Surrogate-model predictions for real and hypothetical materials

We ran ML-r²SCAN+rVV10 on Fm-3m TiC(100) on P-4m2 Ga2AsP(100) [zincblende (110)], fit 3 (remark: this method failed a lab check) and found that its work of separation is 1.06 J/m².
When the MoAl5/InGaP2 (110) interface is calculated with ML-r²SCAN, the interface energy is 0.97 J/m².
We ran ML-r²SCAN on Cu5O(SO4)3 [#162] and found that its formation energy is -1.05 eV per atom.
When SrCuGaP2 [#14] is calculated with ML-r²SCAN, the mean lattice thermal conductivity with one isotope of each element at 300 K by the Boltzmann equation in r2SCAN is 3.7 W/(m K).
When Sc2GaAlTe6 [#11] (at 300 K) is calculated with ML-r²SCAN+rVV10, the isotopically pure lattice thermal conductivity is 2.50 W/(m K).
When a-Al0.9Nb0.1O1.6/4H-SiC is calculated with ML-r²SCAN with hybrid band edges (remark: a learned potential made the glass; this method failed a lab check), the electron barrier is 0.72 eV.
When Ho2O2Se [#139] is calculated with ML-r²SCAN, the electron effective mass is 1.33 electron masses.
We ran ML-r²SCAN on UMnAgAs2 [#119] and found that its shear modulus is 29.5 GPa.